(120) Ag2MgSiSe3S surface [Pmn2_1, no. 31] / ML-r2SCAN meta-GGA / surface energy 0.29 J/m²